All results below come from a machine-learned surrogate that estimates what the named method would give; none is a calculation or measurement. Some random noise has been added.

According to surrogate HSE06, the neutral-pair binding energy (positive when the pair is more stable than its separate neutral parts) for an added H atom on top of the layer directly beside Mg substituting for W in monolayer WS2 equals 2.13 eV.
The short answer is that the surrogate HSE06 defect-pair binding energy (all species neutral, positive for attraction) for SiGe containing the Be-on-Si substitution and Na substituting for Ge as nearest neighbours is 1.6 eV.
For interstitial vanadium at the boundary between Si(001) and a film of Ni3Sn4 (relaxed from COD 2106093) (remark: an idealized interface), the surrogate r2SCAN best-site segregation energy is -2.1 eV.
Estimated defect-pair binding energy for an interstitial S atom immediately neighbouring Sc substituting for Si in SiGe (F-43m) (remark: all defects neutral) (surrogate HSE06): 1.8 eV.
In the surrogate r2SCAN+rVV10 description of Bi(0001) bonded to ZrSiO4(101) (zircon structure) with an amount of Mg equivalent to 1.62 ML in between (remark: this method failed a lab check: a work of adhesion's change between two substrates), the impurity-modified work of separation is 1.2 J/m2.
In the surrogate HSE06 description of one Sc atom in place of a host Ti atom in the first coordination shell of Au at a site normally held by Ti in SrTiO3 (I4/mcm), the binding energy (separated minus paired, all defects neutral) is 0.48 eV.
Result for the Ta(110)-on-bixbyite-type In2O3(110) interface carrying P at a coverage of 1/4 ML (remark: this method failed a lab check: a work of adhesion's change between two substrates), surrogate r2SCAN+rVV10 level, relaxed separation work (lower of the values for leaving the impurity on the film or on the substrate): 2.41 J/m².
Surrogate r2SCAN solute segregation energy (energy with the dopant at its preferred interface site less that with it in the semiconductor) for substitutional Se on the Si site at the buried interface of V3Pt-covered Si(111) (remark: an idealized interface): -1.4 eV.
